# Values estimated by a neural network for materials that may not exist (not first-principles results)

| crystal | space group | functional | remark | result |
|---|---|---|---|---|
| double perovskite Ca3WO6 (10-1) on top of 2H delafossite AgAlO2 (10-10) | - | ML-r2SCAN+rVV10 | this method failed a lab check | work of separation 1.17 J/m^2 |
| Th5N6H2 | R-3m | ML-r2SCAN | - | compression modulus 136 GPa |
| orthorhombic TiSi (001)/rhombohedral perovskite CsGeI3 (11-20) interface | - | ML-r2SCAN+rVV10 with HSE06 band edges | this method failed a lab check | barrier height Φ_Bn 0.58 eV |
| RbDy(SO4)2 | Pnna | ML-r2SCAN | 4f levels left out | estimated energy gap 6.56 eV |